Learned estimates of DFT results for materials that may not exist (not calculations)

[ML-DFT (r2SCAN)] Er₂Zr₂H₁₈C₉O₁₃ (Fd-3m), at T = 300 K: isotopically pure lattice thermal conductivity = 1.41 W/m-K
[ML-DFT (r2SCAN)] PaON (Pnma): hole mass = 1.09 m0
[ML-hybrid DFT (HSE06)] Tl₅Ge₂BiTe₃As (R-3m): estimated bandgap energy = 0.00 eV
[ML-HSE06 + SOC] interface of AlAs₀.₃₇₅P₀.₃₇₅Sb₀.₂₅ with GaAs, pseudomorphic on GaAs(110) (remark: this method failed a lab check): conduction-band edge of GaAs above that of AlAs₀.₃₇₅P₀.₃₇₅Sb₀.₂₅ = 0.09 eV
[ML-r2SCAN+rVV10 with HSE06 band edges] Pd(001) on YVO4(100) (zircon structure): Ec − EF at the interface = 0.75 eV
[an ML model of a learned potential] aluminum strontium oxynitride glass (Al₀.₆₆Sr₀.₃₄O₁.₀₁₇N₀.₂₀₈): specific mass = 3.52 g/cm^3
[ML-DFT (r2SCAN)] Au₂Rb₈O (Cmmm), (010) facet: surface energy γ = 0.08 J/m2
[ML-r2SCAN with HSE06 band edges] ordered Hg₀.₅Cd₀.₅Se₀.₅S₀.₅ (I2₁2₁2₁), Se vacancy (V_Se) (remark: further charges may be stable): (0/-1) defect level above the top of the valence band = 1.10 eV
[ML-r2SCAN+rVV10 with HSE06 band edges] Nb₂CS₂ contact to 1L PtSe₂ (remark: this method failed a lab check): Ec − EF at the interface = 1.39 eV
[ML-r2SCAN+rVV10] Zn4Sb3As (P21), (001) surface: E_vac − E_VBM = 4.69 eV
[ML-DFT (r2SCAN)] Li/InGaP₂(110) Schottky junction: interfacial energy per unit area (γ_int) = -2.92 J/m2
[ML-DFT (r2SCAN)] NiAs on AlN(0001): interfacial energy per unit area (γ_int) = 2.01 J/m2